Neural-network predictions (not first-principles results):

an Al (100) contact to 1L HfS2 was studied in ML-r2SCAN+rVV10 with HSE06 band edges (remark: this method failed a lab check), where its Φ_Bn equals 0.3 eV. Within ML-r2SCAN+rVV10 with HSE06 band edges, a 1T-TaS2 contact to 1L PtTe2 (remark: this method failed a lab check) is found to have a Φ_Bn of 0.8 eV. a HfSiS contact to 1L ZrNCl was studied in ML-r2SCAN+rVV10 with HSE06 band edges (remark: this method failed a lab check), where its Φ_Bn equals 0.3 eV. monolayer PdSe2 on Ag(110) was studied in ML-r2SCAN+rVV10 with HSE06 band edges (remark: this method failed a lab check), where its Φ_Bn equals 0.7 eV. a NbN (100) contact to 1L PdS2 was studied in ML-r2SCAN+rVV10 with HSE06 band edges (remark: this method failed a lab check), where its Φ_Bn equals 0.8 eV. a Co (10-10) contact to 1L PbI2 was studied in ML-r2SCAN+rVV10 with HSE06 band edges (remark: this method failed a lab check), where its Φ_Bn equals -0.1 eV. an Au (100) contact to 1L MoSSe (Se side down) was studied in ML-r2SCAN+rVV10 with HSE06 band edges (remark: this method failed a lab check), where its Φ_Bn equals 0.9 eV. a Cu (100) contact to 1L arsenene was studied in ML-r2SCAN+rVV10 with HSE06 band edges (remark: this method failed a lab check), where its Φ_Bn equals 0.7 eV. an In (001) contact to 1L α-In2Se3 (octahedral In down) was studied in ML-r2SCAN+rVV10 with HSE06 band edges (remark: this method failed a lab check), where its Φ_Bn equals -0.5 eV. Within ML-r2SCAN+rVV10 with HSE06 band edges, an Ag (100) contact to 1L MoTe2 (remark: this method failed a lab check) is found to have a Φ_Bn of 0.5 eV. a Cr (110) contact to 1L BiOCl was studied in ML-r2SCAN+rVV10 with HSE06 band edges (remark: this method failed a lab check), where its Φ_Bn equals -0.3 eV. Within ML-r2SCAN+rVV10 with HSE06 band edges, a NiSi2 (110) contact to 1L PtSe2 (remark: this method failed a lab check) is found to have a Φ_Bn of 0.8 eV. monolayer WS2 on Ag(100) was studied in ML-r2SCAN+rVV10 with HSE06 band edges (remark: this method failed a lab check), where its Φ_Bn equals 0.5 eV. Within ML-r2SCAN+rVV10 with HSE06 band edges, a Pb (111) contact to 1L Bi2Se3 (remark: this method failed a lab check) is found to have a Φ_Bn of -0.8 eV. Within ML-r2SCAN+rVV10 with HSE06 band edges, a Cd (0001) contact to 1L HfSe2 (remark: this method failed a lab check) is found to have a Φ_Bn of 0.2 eV. an Al (100) contact to 1L MoTe2 was studied in ML-r2SCAN+rVV10 with HSE06 band edges (remark: this method failed a lab check), where its Φ_Bn equals 0.6 eV.